Estimates, from a fitted model

Columns: ML-estimated elastic stiffness constant C12 [GPa]; ML-estimated thermal conductivity [W/(m K)]; ML-estimated linear thermal expansion coefficient [10⁻⁶ K⁻¹]; ML-estimated melting point [kelvins]; ML-estimated average volume per atom [Å³]
SrF<sub>2.4</sub>O<sub>0.6</sub> (space group P6<sub>3</sub>22, No. 182): 38.3 1.15 20.5 1000 15.33
Ge<sub>29</sub>Co<sub>71</sub>: 143 13.1 13.6 1300 11.62
SiAg3: 87 48.1 19.9 1000 16.30
Fe<sub>0.69</sub>Pt<sub>0.31</sub>: 137 30.6 9.7 1600 13.64
Zr<sub>0.7</sub>Mo<sub>0.3</sub>: 95 11.4 7.5 1700 20.6
ErAl<sub>6</sub>Cu<sub>6</sub>: 65 42.0 14.8 1400 14.62
FeNi2B2C: 178 15.7 10.3 1400 8.42
Nb5.6Ni7.4: 166 15.5 9.5 1600 13.73
Cd2Si: 41.6 7.4 16.2 850 21.9
AlBiTe<sub>3</sub>: 20.0 0.70 14.7 940 32.2
B<sub>1.773</sub>C<sub>0.197</sub>Rh: 217 31.0 7.2 1800 9.11
Ca<sub>8</sub>PbBr<sub>2</sub>F<sub>18</sub>: 45.4 1.53 21.1 1300 14.66
cesium hexabromoselenate: 10.0 0.498 42.6 900 34.1
Sr<sub>6</sub>Ga<sub>5</sub>Sb<sub>9</sub>: 26.0 1.46 14.4 1200 30.7
Fe<sub>4.9</sub>Co<sub>0.1</sub>Si<sub>3</sub>: 149 4.00 13.3 1500 11.58
CrAlPd: 102 15.7 13.0 1600 14.38